* amorphous Si58Al25Ca17 oxide: ML-DFT-r2SCAN (remark: a learned potential made the glass) dielectric constant κ (static) 6.15
* amorphous Sb16Si17Ge10Se57: ML-r2SCAN+rVV10 (remark: a learned potential made the glass) energy of formation -0.26 eV per atom